Estimates, from a fitted model

Table. ML-estimated atomic volume Ω [Å³].
BaNiGe<sub>3</sub> is 20.3
Ag<sub>12</sub>Sb<sub>4</sub>S<sub>13</sub> is 22.1
Cs<sub>0.08</sub>Rb<sub>0.92</sub>Cl is 36.4
YIr<sub>4</sub>Ge is 16.53
rhombohedral PCs<sub>6</sub>CN<sub>3</sub>Cl<sub>6</sub> (No. 166) is 31.6
CuCSO<sub>3</sub>F<sub>3</sub> is 13.62
Sr<sub>3</sub>InFe<sub>9</sub>O<sub>18</sub> is 13.21
AsCaNa is 25.0
tetragonal Cd<sub>3</sub>As<sub>1.8</sub>P<sub>0.2</sub> (No. 137) is 25.2
Cr<sub>0.2</sub>Ir<sub>0.8</sub>O<sub>2</sub> is 10.44
SrAs<sub>2</sub>HF<sub>13</sub> is 13.95
YNi4.3Ga0.7 is 13.95
HoRhO3 is 11.29
H8C2S2I3ClN4 is 16.97
orthorhombic SiH<sub>5</sub>S<sub>4</sub> (No. 63) is 17.04
Nd<sub>2</sub>Rh<sub>2</sub>C<sub>3</sub> is 15.54
SmTiF<sub>7</sub> is 14.87
Cl<sub>2</sub>WGe<sub>2</sub>O<sub>9</sub> is 16.70
CsFeAg<sub>14</sub>O<sub>5</sub>F<sub>7</sub> is 15.71
Mn<sub>3</sub>Nb<sub>3</sub>H<sub>22</sub> is 6.99
PCBrSe<sub>3</sub>NF<sub>6</sub> is 19.23
LaPtZn<sub>2</sub> is 20.0
CuH<sub>6</sub>AuC<sub>5</sub>OBr<sub>3</sub> is 15.14
Dy<sub>2</sub>Te<sub>4</sub>BiO<sub>14</sub> is 14.35